Estimates, from a fitted model

For each compound: ML-estimated enthalpy of formation ΔH_f [eV/atom]; ML-estimated thermal conductivity [W/mK]
double perovskite Cs2EuF6Na | -3.49, 1.54
Fe3Zr | -0.19, 16.2
ZrBe12 | -0.20, 57
Cs2ScAgBr6 | -1.81, 0.408
VNi | -0.13, 36.9
NiSiO3 | -2.38, 7.1
Hf2Co | -0.35, 9.0
Nd0.8Bi0.2CoO2.992 | -2.35, 2.85
NaCrS4 | -0.74, 1.83
LaAlPd4 | -0.85, 25.1
Na2GeBiB2F15 | -2.78, 0.88
SnTe2 | -0.21, 1.66
Ga2SeO4 | -1.69, 2.97
VCu | 0.05, 34.8
Al2B8Ga2K2O19 | -2.74, 3.55
LiZrCuF7 | -3.18, 1.95
Ce3MnGaO7 (P63, #173) | -3.23, 2.33
PtSe | -0.32, 11.3
Tl12As4S13 | -0.35, 0.424
Au2S3 | 0.00, 3.08
Ir5Si3 | -0.56, 16.2
Hf3Al2 | -0.40, 15.9
TbV | 0.07, 10.2
K2H2SeO5 (P21) | -1.43, 1.11
Li2Ce3ZnSiGe3 | -0.72, 1.85
TiCdNiSO7 | -1.96, 2.07
Se0.9S0.1 | 0.01, 1.08
Hf5Si3 | -0.85, 18.0
GeCl3 | -1.03, 1.34
NbV2O7 | -2.52, 4.03
CuAsO5Li3 (P-1, #2) | -1.84, 3.62
K3OBr | -1.59, 1.40